These calculated values have been blurred a little, so none is exact

When a nitrogen–fluorine defect pair (N_{i}–F_{O}) in baddeleyite-type HfO2 is calculated with approximate HSE06 (remark: F_O–N_i can rearrange into a lower defect), the charge-state transition level (3+/4+) referenced to the VBM is 0.84 eV.